Estimates for ideal, clean interfaces

{"compound": "Pm-3m ErMg(100) on Pm-3m Ti3AlC(100)", "method": "estimated r2SCAN+rVV10", "work of separation [J/m²]": 2.63}
{"compound": "P63/mmc ScTe(10-10) on P-3m1 CaZn2As2(0001)", "method": "estimated r2SCAN+rVV10", "remark": "this method failed a lab check: work of separation", "work of separation [J/m²]": 0.31}
{"compound": "In₄Se₃(100) [Pnnm]/Bi₂OS₂(001) [P4/nmm] interface", "method": "estimated r2SCAN+rVV10", "work of separation [J/m²]": 0.46}
{"compound": "YRh₂(110) [Fd3̄m]/Dy₂O₃(110) [Ia3̄] interface", "method": "estimated r2SCAN+rVV10", "remark": "this method failed a lab check: work of separation", "work of separation [J/m²]": 2.06}
{"compound": "Mo₃Te₄(011̄2) [R3̄]/GeTe(112̄0) [R3m] interface", "method": "estimated r2SCAN+rVV10", "remark": "this method failed a lab check: work of separation", "work of separation [J/m²]": 0.51}
{"compound": "R-3m NaYS2(10-14) on Pm-3m CsPbF3(110)", "method": "estimated r2SCAN+rVV10", "work of separation [J/m²]": 0.77}
{"compound": "Ba₂Nb₅O₉(001) [P4/mmm]/AlAs(110) [F4̄3m] interface", "method": "estimated r2SCAN+rVV10", "remark": "this method failed a lab check: work of separation", "work of separation [J/m²]": 0.89}
{"compound": "Si₂N₂O(110) [Cmc2₁]/MgB₉N(0001) [R3̄m] interface", "method": "estimated r2SCAN+rVV10", "work of separation [J/m²]": 2.29}